These calculated values have been blurred a little, so none is exact.

Here the interface separation energy for the tetragonal Ga2AsP(001) [zincblende (100)]/orthorhombic SrBi2Ta2O9(100) interface is given by approximate r²SCAN+rVV10 as 1.62 J/m².
Result for substitutional Sb on Si site 3 (3 Ti, 1 Ge and 2 Si neighbors) in the amorphous Ti0.50(Si,Ge)0.50 contact layer on Si0.5Ge0.5 (sample 17), approximate HSE06 + SOC level, electron barrier height shift: about 0.0 eV.
We consider tetragonal Bi2O2Se(101) on top of trigonal MgAl2C2(0001), for which the approximate r²SCAN+rVV10 with HSE06 band edges valence band offset ΔEv (positive if lower in MgAl2C2) is -1.4 eV.
Entry for Sn_Ge at the GaAs/Ge(110) heterointerface (0.73×10¹⁴ per cm²): approximate r2SCAN ΔE_seg (bulk Ge → interface) = -0.1 eV.
With exchange and correlation described by approximate r2SCAN, the highest transition state energy for dopant hopping for boron-vacancy-assisted migration of boron-site gallium in zinc-blende BN (#216, -3 charge state) is about 1.25 eV.
The table lists the approximate LDA (VASP, on a learned potential's structure) grain boundary segregation energy per defect for the B-decorated W Σ5(310) grain boundary (one B atom in each of interstitial voids 1 and 2) as -3.79 eV.
For the Os(0001)/monolayer GeSe junction (remark: the sheet didn't stay whole), the unrelaxed work of adhesion at the approximate r²SCAN+rVV10 level of theory is 1.86 J/m².
Approximate HSE06 | the complex formed by substitutional silicon on the boron site and substitutional carbon on the nitrogen site in zinc-blende BN | complex binding energy (positive if bound) for neutral pair from neutral constituents | about 5.67 eV
The approximate HSE06 value of the complex binding energy (positive if bound) for Fermi level at the valence band maximum for the complex formed by substitutional selenium on the arsenic site and substitutional carbon on the arsenic site in zinc-blende GaAs (#216) is -0.15 eV.
The approximate r2SCAN prediction for the grain boundary segregation energy per defect of the Ir Σ11(332) GB with Cl substituted at both its most open and its most compressed site is -2.83 eV.
Using approximate HSE06, we find that the complex binding energy (positive if bound) for neutral pair from neutral constituents for B on Si's site next to vanadium (V, which isn't a vacancy) on Si's site in 4H-SiC (P63mc) is 1.86 eV.
The migration barrier in the (0 0 1) plane for phosphorus diffusing interstitially in hexagonal BN (#194, -1 charge state), according to approximate HSE06, is about 1.34 eV.
Question: For P4/mmm MnPd(110) on Fm-3m CaF2(110) (remark: this method failed a lab check: work of separation), what is the interface separation energy in approximate r²SCAN+rVV10? Answer: 0.69 J/m².
According to approximate HSE06, the double acceptor level (1-/2-) below Ec for the complex formed by substitutional nitrogen on the oxygen site and substitutional calcium on the lanthanum site in rhombohedral AlLaO3 equals about 3.46 eV.
Q: What is the approximate r²SCAN (VASP, relaxed) segregation energy with respect to a bulk site for the As-for-Si substitution in layer 2 of a-Ti0.50(Si,Ge)0.50/Si0.5Ge0.5 interface sample 3 (site 2, NN: 2 Ge + 2 Si)? A: -0.82 eV.
Entry for In in Ta at 450 K: approximate r2SCAN GB segregation free energy = -0.26 eV.
